ThNi$_{2}$(10$\bar{1}$0) [P6/mmm]/InAs(110) [F$\bar{4}$3m] | ML-r²SCAN+rVV10 (remark: this method failed a lab check) | work of separation 2.65 J m-2
MnPS$_{3}$(001) [C2/m]/CuGaS$_{2}$(101) [I$\bar{4}$2d] | ML-r²SCAN+rVV10 (remark: this method failed a lab check) | work of separation 0.23 J m-2
CsF(100) [Fm$\bar{3}$m]/Ca$_{4}$Al$_{6}$O$_{13}$(100) [I$\bar{4}$3m] | ML-r²SCAN+rVV10 (remark: this method failed a lab check) | work of separation 0.96 J m-2
Al(110) [Fm$\bar{3}$m]/AgTcO$_{4}$(112) [I4$_{1}$/a] | ML-r²SCAN+rVV10 (remark: this method failed a lab check) | work of separation 3.07 J m-2
NbTe$_{2}$(20$\bar{1}$) [C2/m]/LiZn(110) [Fd$\bar{3}$m], coincidence cell 3 | ML-r²SCAN+rVV10 (remark: this method failed a lab check) | work of separation 0.95 J m-2
TiAl$_{3}$(101) [I4/mmm]/WSe$_{2}$(0001) [P6$_{3}$/mmc] | ML-r²SCAN+rVV10 (remark: this method failed a lab check) | work of separation 0.72 J m-2
TiGe$_{2}$(010) [Fddd]/BiVO$_{4}$(010) [C2/c] | ML-r²SCAN+rVV10 (remark: this method failed a lab check) | work of separation 1.11 J m-2
SrIn$_{2}$P$_{2}$(0001) [P6$_{3}$/mmc]/AlInP$_{2}$(001) [P$\bar{4}$m2] [zincblende (100)] | ML-r²SCAN+rVV10 (remark: this method failed a lab check) | work of separation 1.44 J m-2
F-43m ZnTe(110) on I4/mmm Cs2HgO2(001) | ML-r²SCAN+rVV10 (remark: this method failed a lab check) | work of separation 0.16 J m-2
SnS$_{2}$(0001) [P$\bar{3}$m1]/InP(111)A [F$\bar{4}$3m], coincidence cell 3 | ML-r²SCAN+rVV10 (remark: this method failed a lab check) | work of separation 0.48 J m-2
W(100) [Pm$\bar{3}$n]/NiS(02$\bar{2}$1) [R3m] | ML-r²SCAN+rVV10 (remark: this method failed a lab check) | work of separation 3.91 J m-2
C(0001) [P6$_{3}$/mmc]/RbDyS$_{2}$(11$\bar{2}$0) [R$\bar{3}$m], coincidence cell 2 | ML-r²SCAN+rVV10 (remark: this method failed a lab check) | work of separation 0.27 J m-2